Estimates, from a fitted model

# ML-estimated band gap [eV]; ML-estimated volume per atom V₀ [Å³]; ML-estimated formation enthalpy [eV/atom]; ML-estimated polycrystalline shear modulus [gigapascals]
Ag1.61Cu1.39PS4 2.4 19.42 -0.34 20.8
AgAl2BaSeF7 4.3 15.49 -3.23 26.4
CdSBr 2.8 25.5 -0.75 13.1
Sr3Zr2Te3S4 0.9 27.7 -1.88 26.4
Mo0.75W0.25S2 [P63/mmc] 2.0 17.66 -0.97 41.1
CuCrRb2S4 1.4 26.2 -0.96 11.2
Sr2Si2NiAg4Se9 1.5 23.9 -0.77 16.6
CaMo0.99S0.01O4 4.5 12.99 -2.67 38.2
GaN0.9Sb0.1 1.9 12.78 -0.55 95
Ba2As1.61Bi0.39Se5 1.3 29.7 -1.15 17.4
NiO0.4S0.6 1.0 12.37 -0.72 55
Sr0.94Ba0.06HfS3 2.3 22.9 -2.08 39.8
trigonal Hg0.8Zn0.2S [P3_221] 1.8 23.3 -0.39 16.1
orthorhombic Hg0.98Cd0.02Br2 [Pnma] 3.4 32.6 -0.60 6.1
Hg2.97Cd0.03Te2Cl2 2.6 29.1 -0.51 9.6
Sb0.2Bi0.8SeI 1.3 32.1 -0.34 10.9
H2Cd3S4O12 5.1 13.42 -1.36 15.8
Sr3Si2Bi6O16 3.2 15.20 -2.16 35.0
S2Nb2O11 3.6 13.22 -2.07 36.4
CdKPS4 3.3 25.4 -0.85 11.5
RhHfSb 1.5 20.0 -1.03 69
K4(GeSe5)3 2.0 29.4 -0.62 9.0
Mn3Sr3ClO8 1.9 13.73 -2.56 47.9
LiNa0.01Zn0.99P 2.1 16.07 -0.67 56
Cs3Bi0.07Sb1.93Br9 2.5 38.0 -1.31 7.2
Ca3P4H10Zn2O20 6.5 9.93 -2.15 31.0
IrCaF6 2.3 14.96 -2.58 12.0
MgAgLaSe3 2.1 24.3 -1.46 26.2
Sr0.74Ca0.26TiO3 3.3 11.75 -3.46 105
tetragonal Ag5CsO3 [P4_2/mnm] 1.7 20.0 -0.42 11.6
KZn1.16Co2.84B3O9 3.1 11.00 -2.06 44.0
Mn0.92Co0.08SeO4 3.3 13.51 -1.30 28.0